Surrogate-model predictions

We ran ML-estimated r2SCAN on nitrogen migration by the interstitial mechanism in SiC in P63mc (4H, charge +3) and found that its long-range migration barrier is 1.59 eV.
When Ca substituting Zr and migrating via a Zr vacancy, q = -6 in ZrO2 in P21/c (monoclinic) is calculated with surrogate r2SCAN, the kinetic barrier to long-range diffusion is 2.52 eV.